Task: estimate the ML-r2SCAN result for Ni$_9$Nb$_2$Y (#11).
Answer: intraband plasma frequency 2.43 eV

Task: estimate the ML-r2SCAN result for CrCo2N9 (P4/mmm).
Answer: intraband plasma frequency 2.08 eV

Q: What does ML-r2SCAN give for Au$_4$RhMnSm$_2$ (#38)?
A: The intraband plasma frequency is 3.21 eV.

Task: estimate the ML-r2SCAN, from the Fermi surface result for NdRhSb2 (Cmc21).
Answer: mean plasma energy ħω_p 3.03 eV

Task: estimate the ML-r2SCAN result for Ba$_2$Al$_3$In$_9$B$_4$Pt$_{24}$ (#51).
Answer: intraband plasma frequency 2.87 eV

Task: estimate the ML-r2SCAN result for Ba$_3$Li$_2$Si$_9$Au (#44).
Answer: intraband plasma frequency 3.25 eV

Q: What does ML-r2SCAN give for Sc9Ni4As5 (P63/mcm)?
A: The intraband plasma frequency is 1.84 eV.

Task: estimate the ML-r2SCAN, from the Fermi surface result for Zn$_3$Ti (#59).
Answer: mean plasma energy ħω_p 3.51 eV

Q: What does ML-r2SCAN give for V$_4$Sc$_3$ (#139)?
A: The intraband plasma frequency is 2.29 eV.

Q: What does ML-r2SCAN+rVV10 give for VTaP$_4$ (#8)?
A: The intraband plasma frequency is 1.09 eV.

Q: What does ML-r2SCAN give for Ti3Au4Zn2 (C2/m)?
A: The intraband plasma frequency is 3.01 eV.

Task: estimate the ML-r2SCAN result for Pd$_4$Ca$_2$Si$_3$ (#64).
Answer: intraband plasma frequency 3.80 eV

Q: What does ML-r2SCAN give for CdPtCa (#189)?
A: The intraband plasma frequency is 4.29 eV.

Task: estimate the ML-r2SCAN result for Mn$_6$Ge$_2$P$_3$S$_{11}$ (#8).
Answer: intraband plasma frequency 0.78 eV

Task: estimate the ML-r2SCAN result for Zn$_8$Zr$_8$TmNd$_3$ (#139).
Answer: intraband plasma frequency 2.38 eV

Q: What does ML-r2SCAN give for Ga$_2$Pd$_3$Ba (#123)?
A: The intraband plasma frequency is 4.67 eV.

Task: estimate the ML-r2SCAN result for FeTaP (#11).
Answer: intraband plasma frequency 1.84 eV

Task: estimate the ML-r2SCAN result for NiTiH (#189).
Answer: intraband plasma frequency 3.19 eV

Task: estimate the ML-r2SCAN result for Ga$_2$Ni$_2$Ca (#129).
Answer: intraband plasma frequency 4.69 eV

Q: What does ML-r2SCAN+rVV10 give for Cu6NbWTe8 (P-4m2)?
A: The intraband plasma frequency is 1.33 eV.

Q: What does ML-r2SCAN give for Pt$_4$Ni$_2$Co$_3$ (#99)?
A: The intraband plasma frequency is 6.15 eV.

Q: What does ML-r2SCAN give for Ga$_2$Pt$_2$YbBa (#164)?
A: The intraband plasma frequency is 3.78 eV.

Q: What does ML-r2SCAN give for Ni6Mo2Ir3Pt3Rh19 (C2/m)?
A: The intraband plasma frequency is 3.83 eV.

Q: What does ML-r2SCAN give for Sc$_{12}$Mn$_4$In$_9$Ge$_8$Pt$_3$ (#187)?
A: The intraband plasma frequency is 1.80 eV.